Rough figures, taken from calculations and perturbed at random

Formula  Symmetry  Case  Method  Remark  Result
Hf0.5Zr0.5O2 in hafnia's polar orthorhombic form, with Hf and Zr in alternate (001) planes  -  complex of a V_Hf vacancy and a H_i interstitial  approximate HSE06  -  transition level above valence band (-1/-3) 1.42 eV
wurtzite GaN  -  substitutional Mn on the Ga site and the Ga vacancy on neighbouring sites  approximate HSE06  -  E_B (neutral) 0.71 eV
bixbyite In2O3  -  In vacancy beside Mo on the In site  approximate HSE06  the host may rearrange around Mo_In–v_In(+3)  binding energy (positive if they attract) (Mo_In(+3) + v_In(0) → Mo_In–v_In(+3)) 1.37 eV
rhombohedral perovskite LaAlO3  -  substitutional strontium on the lanthanum sublattice paired with an aluminum vacancy  approximate HSE06  -  charge-conserving binding energy for Sr_La(-1) + v_Al(-3) → Sr_La–v_Al(-4) -0.85 eV
θ-Al2O3  -  Hf at a site normally held by Al directly beside a single Ga atom replacing Al  approximate HSE06  -  energy gain upon Ga_Al(0) + Hf_Al(+1) → Ga_Al–Hf_Al(+1) -0.22 eV
4H-SiC  -  Cl at a C site paired with an O interstitial  approximate HSE06  -  pair binding energy at total charge 0 3.05 eV
diamond-cubic Ge  Fd-3m  substitutional P on the Ge site adjacent to one Bi atom in place of a host Ge atom  approximate HSE06  -  +2/0 level, VBM-referenced 0.5 eV
BeO  -  Li(i), q = +1, wurtzite  approximate HSE06  -  migration barrier (within the (0 0 1) plane) 0.86 eV
alpha-quartz SiO2  P3221  complex of a B atom occupying a Si site and interstitial Cu  approximate HSE06  the host may rearrange around B_Si–Cu_i(-2); the host may rearrange around Cu_i(-1)  energy released by the reaction B_Si(-1) + Cu_i(-1) → B_Si–Cu_i(-2) -0.01 eV
monoclinic HfO2  P21/c  Ca_Hf-N_O complex  approximate HSE06  the host may rearrange around Ca_Hf(0)  binding energy of the neutral pair 3.15 eV
CaF2  Fm-3m  migration of interstitial Sn, fluorite-type, charge 0  approximate r2SCAN  r2SCAN's barrier changed by -0.34 eV from the smaller supercell to the larger, so it may not be converged in the cell's size  migration barrier (in all three dimensions) 1.04 eV
ZrSiO4  I41/amd  complex of F in place of one O atom and a vacant Zr site  approximate HSE06  v_Zr(-4) may not be converged  stabilization energy of the pair in F_O(+1) + v_Zr(-4) → F_O–v_Zr(-3) 2.57 eV
monoclinic ZrO2  -  nearest-neighbour pair of F substituting for O and substitutional Nb on the Zr site  approximate HSE06  -  energy released by the reaction F_O(+1) + Nb_Zr(0) → F_O–Nb_Zr(+1) 0.19 eV
rock-salt MgO  -  substitutional scandium on the magnesium sublattice  approximate HSE06  -  thermodynamic +1/0 level above the valence band 5.95 eV
silicon  -  In_Si-Si_i complex  approximate HSE06  -  charge-conserving binding energy for In_Si(-1) + Si_i(+2) → In_Si–Si_i(+1) 1.54 eV
wurtzite ZnO  P63mc  Na substituting for Zn next to a vacant O site  approximate HSE06  a level of Na_Zn may be missing  complex binding energy with E_F at the conduction band's bottom 0.21 eV
YOF  R-3m  In_Y + V_Y complex with charge -3, rhombohedral  approximate HSE06  -  migration barrier (within the (0 0 1) plane) 2.9 eV
β-Ga2O3  -  C_O-C_O pair  approximate HSE06  -  pair binding energy (C_O(-1) + C_O(0) → C_O–C_O(-1)) 2.8 eV
β-Si3N4  -  nearest-neighbor pair of a Mg atom occupying a Si site and C in place of one Si atom  approximate HSE06  -  transition level above valence band (0/-1) 1.96 eV
W  -  vacancy-mediated Au_W (V_W partner), bcc  approximate r2SCAN  -  rate-limiting migration barrier (in all three dimensions) 2.45 eV
Si2N2O  -  Ge in interstitial configuration in charge state +2, orthorhombic  approximate r2SCAN  -  rate-limiting migration barrier (along [0 0 1]) 1.2 eV
fcc Rh  -  Sn(Rh) diffusing via V(Rh)  approximate r2SCAN  -  energy barrier for diffusion (excluding formation) (in all three dimensions) 1.77 eV
C  Fd-3m  first-neighbour pair formed by the B_C substitutional defect and O at a site normally held by C  approximate HSE06  -  reaction energy gain for B_C(-1) + O_C(+2) → B_C–O_C(+1) 4.05 eV
Ir  Fm-3m  tantalum migration by the vacancy mechanism, fcc, on Ir's site, paired with a vacancy of Ir  approximate r2SCAN  -  hopping barrier for long-range diffusion (in all three dimensions) 3.13 eV